{"formula": "ZnAl2GeAs4", "sg": "I-4", "case": "(100) surface", "xc": "ML-r2SCAN+rVV10", "valence band maximum below the vacuum level [eV]": 5.16}
{"formula": "amorphous Ag55In25Sn20 oxide", "xc": "ML-r2SCAN+rVV10", "remark": "a learned potential made the glass", "Young's modulus [GPa]": 81}
{"formula": "monolayer PdSe2 on Td-WTe2", "xc": "ML-r2SCAN+rVV10", "work of adhesion W_adh for rigid separation [J m-2]": 0.28}
{"formula": "P₃N₃Br₃F₃", "sg": "Cmc2₁", "xc": "ML-r2SCAN+rVV10", "predicted bandgap [eV]": 5.25}